Machine-learning estimates, not calculations

P42/nmc Nb4O5(100) on R-3 Pd20Te7(01-12); ML-predicted r2SCAN+rVV10; work of interfacial separation: 2.96 J m-2
Li (110)/SnO2 (101) (rutile structure) stack; ML-predicted r2SCAN+rVV10 (remark: this method failed a lab check: a work of adhesion's change between two substrates); work of separation (WoS): 3.59 J m-2
hexagonal Zr (0001) covered by tetragonal Sn (100); ML-predicted r2SCAN+rVV10; work of interfacial separation: 3.19 J m-2
cubic AlP (111)B covered by orthorhombic Ag3AsS4 (010); ML-predicted r2SCAN+rVV10; work of interfacial separation: 1.59 J m-2
Ca (111)/BaO (001) (rock salt structure) stack; ML-predicted r2SCAN+rVV10 (remark: this method failed a lab check: a work of adhesion's change between two substrates); work of separation (WoS): 0.61 J m-2
rhombohedral TlBiTe2 (0001) covered by hexagonal Pt2Si3 (0001); ML-predicted r2SCAN+rVV10 (remark: this method failed a lab check: work of separation); work of interfacial separation: 0.65 J m-2
cubic CsAu (110) covered by cubic Nb (110); ML-predicted r2SCAN+rVV10 (remark: this method failed a lab check: work of separation); work of interfacial separation: 1.46 J m-2
orthorhombic Ca2SiO4 (100) covered by tetragonal In (001); ML-predicted r2SCAN+rVV10 (remark: this method failed a lab check: work of separation); work of interfacial separation: 0.75 J m-2
tetragonal Ba4Sb2O (101) covered by hexagonal Hf (10-11); ML-predicted r2SCAN+rVV10 (remark: this method failed a lab check: work of separation); work of interfacial separation: 1.32 J m-2
rhombohedral RbLaSe2 (0001) covered by hexagonal MoC (11-20); ML-predicted r2SCAN+rVV10 (remark: this method failed a lab check: work of separation); work of interfacial separation: 0.3 J m-2
Cmcm Nb2B3(010) on R-3m LaCuO2(01-12); ML-predicted r2SCAN+rVV10 (remark: this method failed a lab check: work of separation); work of interfacial separation: 2.24 J m-2
hexagonal WSe2 (0001) covered by cubic ThP (100); ML-predicted r2SCAN+rVV10 (remark: this method failed a lab check: work of separation); work of interfacial separation: 0.65 J m-2
hexagonal TaGe2 (10-10) covered by cubic Ta3Al2C (110); ML-predicted r2SCAN+rVV10; work of interfacial separation: 3.71 J m-2
P63/mmc Zr(0001) on P3121 IrGe4(0001); ML-predicted r2SCAN+rVV10; work of interfacial separation: 3.87 J m-2
tetragonal TlInSe2 (100) covered by hexagonal Zn (0001); ML-predicted r2SCAN+rVV10 (remark: this method failed a lab check: work of separation); work of interfacial separation: 0.36 J m-2
trigonal GeO2 (10-10) covered by tetragonal Ba2PbO4 (110); ML-predicted r2SCAN+rVV10; work of interfacial separation: 2.2 J m-2
P-3m1 PdTe2(0001) on P63/mmc Nb2GaC(0001); ML-predicted r2SCAN+rVV10; work of interfacial separation: 2.88 J m-2
trigonal Ho2O2Se (0001) covered by tetragonal CoPt (100); ML-predicted r2SCAN+rVV10 (remark: this method failed a lab check: work of separation); work of interfacial separation: 1.86 J m-2
Zn(0001) on Hf-ended HfB2(0001) (aluminium diboride structure); ML-predicted r2SCAN+rVV10 (remark: this method has passed no lab check, and failed one on pairs that react); work of separation (WoS): 3.13 J m-2
Ni (001)/Ta-terminated TaN (0001) (tungsten carbide structure) stack; ML-predicted r2SCAN+rVV10 (remark: this method has passed no lab check, and failed one on pairs that react); work of separation (WoS): 6.16 J m-2
C2/m CuAl(10-1) on Pm-3m KMgF3(100); ML-predicted r2SCAN+rVV10 (remark: this method failed a lab check: work of separation); work of interfacial separation: 0.64 J m-2
rhombohedral NaTmS2 (10-14) covered by cubic SrTiO3 (100); ML-predicted r2SCAN+rVV10; work of interfacial separation: 1.73 J m-2
Pnma Pt2Ge3(100) on Im-3m V(110); ML-predicted r2SCAN+rVV10; work of interfacial separation: 3.96 J m-2
rhombohedral AgScO2 (01-12) covered by monoclinic Ba3P14 (010); ML-predicted r2SCAN+rVV10; work of interfacial separation: 0.7 J m-2